## bismuth-II, single aluminum impurity atom
ML-r2SCAN+rVV10 results
dissolution energy from the elemental solute: 0.59 eV

## Ta₁₂KC₈Se₈(0001) surface (P3̄m1, #164)
an ML model of the study of adsorption in HSE06 (starting from r2SCAN's structures) results
E_ads of OH (HSE06): 1.23 eV

## CuZr/amorphous Al₂O₃ stack
ML-r2SCAN results
remark: a learned potential made the glass
work per unit area to separate the interface without relaxation: 2.91 J/m2

## MgBa/amorphous SiO₂ stack
ML-r2SCAN results
remark: a learned potential made the glass
work per unit area to separate the interface without relaxation: 2.44 J/m2

## AlAgMg₂ (Amm2, #38)
ML-r2SCAN results
ρ(300 K): 9.5 uOhm cm

## OsLaSi (P6₃/mmc, #194)
ML-r2SCAN results
ρ(300 K): 53 uOhm cm

## Co₄MgSi₆₄B₂ (P4̄3m, #215)
ML-r2SCAN+rVV10 results
bulk modulus: 105 GPa

## In0.0625Al0.5Ga0.4375As/Al0.125Ga0.875As on InP(001)
ML-HSE06 with spin–orbit coupling results
remark: this method failed a lab check
conduction band discontinuity ΔE_c (positive if higher in Al₀.₁₂₅Ga₀.₈₇₅As): -0.35 eV

## InCa₂Li(211) surface (Fm3̄m, #225)
ML-r2SCAN results
specific surface energy: 0.72 J/m2

## amorphous Si78Ti13La9 oxynitride with 31% N
ML-HSE06 results
remark: a learned potential made the glass
predicted band gap including tail states: 3.31 eV

## CeK₃N₂Cl₈ (C2/m, #12)
ML-r2SCAN+rVV10 results
ΔH_f: -1.79 eV per atom

## AgFeLa₃ (C2/m, #12), single Fe ↔ La site swap, charge: 0
ML-r2SCAN results
swap energy ΔE_swap for two nearby atoms: 2.34 eV